# Values estimated by a neural network for possibly hypothetical materials

According to ML-r2SCAN+rVV10, Ba₂Zn₂Ni₁₀As₉ (I4₁md, tetragonal) has a predicted band gap of 0.00 eV.
At the ML-r2SCAN level, Sr₂CaSbO₆ (P2₁/c, monoclinic) shows a predicted band gap of 0.00 eV.
At the ML-r2SCAN+U level, ZrW₃O₉ (Cc, monoclinic) shows a m_e* of 1.38 m_e.
According to ML-r2SCAN+U, CuPO3F·2H2O (P21/c) has a bulk elastic modulus of 44.0 GPa.
At the ML-r2SCAN+rVV10 with HSE06 band edges level, the I-42d SiO₂ (100)/I4/mmm Ba₂ZnN₂ (001) heterojunction shows a VBM of SiO₂ relative to Ba₂ZnN₂ of -5.46 eV.
At the ML-r2SCAN with hybrid band edges level, an a-Al₀.₆Ti₀.₄O₁.₇/4H-SiC gate stack (remark: a learned potential made the glass; this method failed a lab check) shows a CBM of Al₀.₆Ti₀.₄O₁.₇ relative to 4H-SiC of 0.12 eV.
At the ML-r2SCAN+rVV10 level, Lu2CdSe4 (Fd-3m) shows a m_e* of 0.192 m_e.
At the ML-r2SCAN+rVV10 level, Pnma SrTa2O6(100) on Cmcm YBO3(100) (remark: this method failed a lab check) shows an interface separation energy of 1.71 J/m^2.